Estimated by a model fitted to DFT

F-43m InAs (110) with a Fd-3m LuIr2 (110) overlayer
functional: surrogate r2SCAN+rVV10
remark: this method failed a lab check: work of separation
work of separation: 2.5 J/m²

Pnna GeAsSe(001) on Fd-3m C(100)
functional: surrogate r2SCAN+rVV10
work of separation: 0.5 J/m²

P4/mbm Hf3Ge2 (111) with a P6/mmm MgB2 (0001) overlayer
functional: surrogate r2SCAN+rVV10
work of separation: 4.7 J/m²

Pnma Ni2Ge (100) with a P42/mnm TaO2 (110) overlayer
functional: surrogate r2SCAN+rVV10
work of separation: 1.5 J/m²

P-3m1 SrMg2As2(10-11) on Fm-3m MgO(100)
functional: surrogate r2SCAN+rVV10
work of separation: 0.5 J/m²

Pm-3m Fe4N (111) with an Im-3m Nb (110) overlayer
functional: surrogate r2SCAN+rVV10
work of separation: 4.5 J/m²

Pnma Ni3B (010) with a Cmcm YSi (010) overlayer
functional: surrogate r2SCAN+rVV10
work of separation: 4.1 J/m²

I-42d CuPN2 (100) with a R-3m SmSI (0001) overlayer
functional: surrogate r2SCAN+rVV10
work of separation: 0.4 J/m²

Fd-3m Mg2GeO4 (111) with a R-3c Zr3O (0001) overlayer
functional: surrogate r2SCAN+rVV10
remark: this method failed a lab check: work of separation
work of separation: 4.5 J/m²

Pnma Sb2Se3 (100) with a Pm-3m BaSnO3 (110) overlayer
functional: surrogate r2SCAN+rVV10
work of separation: 0.7 J/m²

Nb (110) deposited on N-terminated ε-Fe2N-structured Ta2N (0001)
functional: surrogate r2SCAN+rVV10
remark: this method has passed no lab check, and failed one on pairs that react
work of separation: 4.8 J/m²

C2/m Lu2Si2O7 (010) with a Cmcm SrSn (001) overlayer
functional: surrogate r2SCAN+rVV10
remark: this method failed a lab check: work of separation
work of separation: 1 J/m²

Pm-3m PdCu3(100) on I4/mcm Ta5Si3(110)
functional: surrogate r2SCAN+rVV10
work of separation: 4 J/m²

I4/mmm Pt2Si (100) with a Pm-3m SmRh (111) overlayer
functional: surrogate r2SCAN+rVV10
work of separation: 3.2 J/m²

Fd-3m ZnGa2O4 (110) with a Pnma SrZrO3 (001) overlayer
functional: surrogate r2SCAN+rVV10
work of separation: 2.6 J/m²

P6/mmm LaCu2 (10-11) with a Cmcm ZrSi2 (010) overlayer
functional: surrogate r2SCAN+rVV10
work of separation: 3.2 J/m²

Pt (001) deposited on C (0001) (graphite type)
functional: surrogate r2SCAN+rVV10
remark: this method failed its lab check
work of separation: 0.5 J/m²

F-43m CdTe (110) with an Imma BaAg2 (011) overlayer
functional: surrogate r2SCAN+rVV10
remark: this method failed a lab check: work of separation
work of separation: 0.9 J/m²

I4/mcm Hf2Ge(112) on Immm CsS(010)
functional: surrogate r2SCAN+rVV10
remark: this method failed a lab check: work of separation
work of separation: 2.2 J/m²

Cmce LaOS (110) with a P4/mmm TiAlN2 (001) [rock salt (100)] overlayer
functional: surrogate r2SCAN+rVV10
remark: this method failed a lab check: work of separation
work of separation: 1.3 J/m²

F-43m ZnS (111)A with a P63/mmc Ti2AlN (0001) overlayer
functional: surrogate r2SCAN+rVV10
remark: this method failed a lab check: work of separation
work of separation: 2.5 J/m²

I4/mmm CsAuCl3(112) on R-3m BaTiF6(10-10)
functional: surrogate r2SCAN+rVV10
work of separation: 0.2 J/m²

P63/mmc BaAgP(10-10) on P213 FeSi(100)
functional: surrogate r2SCAN+rVV10
work of separation: 1.6 J/m²

P63mc KSnAs (10-10) with a Pbca PdSe2 (001) overlayer
functional: surrogate r2SCAN+rVV10
work of separation: 0.7 J/m²

P-3m1 SrMg2N2 (10-11) with a P-3m1 MgI2 (0001) overlayer
functional: surrogate r2SCAN+rVV10
work of separation: 0.2 J/m²

Fd-3m LuIr2 (100) with a P6/mmm YSi2 (10-11) overlayer
functional: surrogate r2SCAN+rVV10
work of separation: 3.7 J/m²

Pbca HfO2 (010) with a P63/mmc Dy (10-10) overlayer
functional: surrogate r2SCAN+rVV10
remark: this method failed a lab check: work of separation
work of separation: 2.4 J/m²

P4/nmm ThOTe (001) with a Fm-3m Au (111) overlayer
functional: surrogate r2SCAN+rVV10
remark: this method failed a lab check: work of separation
work of separation: 0.7 J/m²

P4/mbm Mo3B2 (201) with a Pm-3m RuAl (100) overlayer
functional: surrogate r2SCAN+rVV10
work of separation: 5.5 J/m²

Immm V3B4(112) on P-3m1 MgO2H2(0001)
functional: surrogate r2SCAN+rVV10
remark: this method failed a lab check: work of separation
work of separation: 0.5 J/m²

Pnma YAlO3 (110) with a P63/mmc Ti2InN (0001) overlayer
functional: surrogate r2SCAN+rVV10
remark: this method failed a lab check: work of separation
work of separation: 2.4 J/m²

P42/n Zr3Si(100) on P42/mnm MoO2(001)
functional: surrogate r2SCAN+rVV10
work of separation: 3.5 J/m²